Learned estimates of DFT results for real and hypothetical materials.

[ML-r2SCANh] Hg8Al7SbO16 (P-1): magnetic moment = 0.00 μB/atom